Approximate values from a learned model for possibly hypothetical materials (not first-principles results)

## Si0.0625Ge0.9375/Si0.3125Ge0.6875 on GaAs(110)
ML-HSE06+SOC results
remark: this method failed a lab check
valence band step from Si0.3125Ge0.6875 to Si0.0625Ge0.9375: 0.2 eV

## stack of two GaSiTe3 monolayers
ML-r²SCAN+rVV10 results
remark: this method failed a lab check
interfacial work of separation: 0.27 J m-2

## CoIr gate on amorphous SiO2
ML-r2SCAN meta-GGA results
remark: a learned potential made the glass; this method failed a lab check
WF_eff: 4.7 eV

## Ge(001) contacted by LaSi
ML-r²SCAN with HSE06 band edges results
remark: this method failed a lab check
Schottky barrier Φ_n: 0.3 eV

## R-3m AgScO2(01-12) on Fm-3m Rb2O(100)
ML-r²SCAN+rVV10 with HSE06 band edges results
valence band step from Rb2O to AgScO2: -2.5 eV

## Zr4PdGa4 in Amm2, orthorhombic, (017) surface plane
ML-r2SCAN meta-GGA results
surface energy γ: 1.8 J m-2

## monolayer SnS2 supported on ZrC(100)
ML-r²SCAN+rVV10 with HSE06 band edges results
remark: this method failed a lab check
Schottky barrier Φ_n: 0.1 eV

## Al2MgS4 in C2/m, monoclinic, Ge at the Al position
an ML model of the study of a defect (r²SCAN+rVV10, against HSE06's band edges, with one trapped carrier's self-interaction removed) results
remark: further charges may be stable
defect formation energy E_f (E_F at midgap, most favorable chemical potentials): 0.7 eV

## BaAu3Sn in P4/nmm
ML-r2SCAN meta-GGA results
bulk modulus: 67 GPa

## interface of InAs with Ga0.0625Al0.9375Sb, pseudomorphic on InAs0.25P0.75(110)
ML-HSE06+SOC results
remark: this method failed a lab check
valence band step from Al0.9375Ga0.0625Sb to InAs: -0.3 eV

## YF3(111)–Ag(001) interface
ML-r²SCAN+rVV10 with HSE06 band edges results
Schottky barrier Φ_n: 4.1 eV

## Ti2AlN(10-10) covered by RbCl(100)
ML-r²SCAN+rVV10 results
remark: this method failed a lab check
separation work: 0.4 J m-2